Machine-learning estimates, not calculations

estimated HSE06 predicts that the S interstitial in charge state -2 in orthorhombic YF3 has a migration barrier of 0.97 eV. estimated HSE06 predicts that Fe on interstitial sites in the 0 charge state in InGaAs2 in P-4m2 (ordered zinc-blende) has a diffusion barrier of 0.32 eV. estimated r2SCAN gives the N interstitial, q = +1 in Sc2O3 (bixbyite) a diffusion barrier of 1.56 eV. ML-predicted HSE06 gives C-site Hf with an adjacent C vacancy [0] in diamond a migration barrier of 9.74 eV. ML-HSE06 predicts that interstitial La atoms in the +3 charge state in tetragonal ZrO2 has a migration barrier of 2.46 eV. estimated HSE06 gives the +2 state of substitutional Te on the O sublattice diffusing with a O vacancy in TiO2 in P42/mnm (rutile) a migration barrier of 2.2 eV. ML-r2SCAN predicts that the interstitial Co atom in charge state +1 in SnO2 in P42/mnm (rutile) has an activation energy for migration of 0.57 eV. ML-r2SCAN gives C_Te–V_Te pair with charge +2 in zinc-blende CdTe an activation energy for migration of 1.32 eV. estimated r2SCAN predicts that mobile interstitial Cr with charge +2 in bulk 2H-WSe2 has a migration barrier of 1.12 eV. ML-predicted r2SCAN gives F_int in rock-salt TiC a migration barrier of 2.93 eV. ML-predicted r2SCAN predicts that Lu migration by the vacancy mechanism in Ga2O3 in C2/m (β-phase, on Ga's site, paired with a vacancy of Ga, charge -3) has a long-range migration barrier of 2.16 eV. ML-estimated r2SCAN predicts that Fe_i in the +3 charge state in Ge in Fd-3m (diamond-cubic) has a migration enthalpy of 0.61 eV. ML-r2SCAN gives Ni_i [+2] in InP (zinc-blende) an energy barrier for diffusion (excluding formation) of 0.96 eV. ML-predicted HSE06 gives the +1 state of interstitial H atoms in In2O3 (bixbyite) a migration barrier of 0.96 eV. surrogate HSE06 predicts that Nb migration by the interstitial mechanism in GeO2 in P3121 (α-quartz, charge +3) has a hopping barrier for long-range diffusion of 1.73 eV. surrogate r2SCAN gives vacancy-mediated hafnium diffusion in CaF2 in Fm-3m (fluorite-type, on Ca's site, paired with a vacancy of Ca, charge 0) a migration barrier of 2.79 eV.